Compound  Symmetry  Theory  Predicted bandgap [eV]
Ni9Cu5Mn6Li10O30  P1  ML-r2SCAN+U  0.58
Ca-Ba-Au-Y compound CaBaAuY  Amm2  ML-r²SCAN  0.00
InAl24Sc10LuN36  P21/m  ML-r²SCAN  2.46
Ti-V-Al compound TiV2Al  I4/mmm  ML-LDA  0.00
CsAsSn3O8  P1  ML-r2SCAN+U  2.54
K3WO5 (potassium tungsten oxide)  R-3m  ML-r²SCAN  1.68
Ca-Y-Zn-Ga compound Ca24Y4Zn5Ga15  P3m1  ML-r²SCAN  0.00
SnMgC2N4  Pnnm  ML-r2SCAN+rVV10  2.56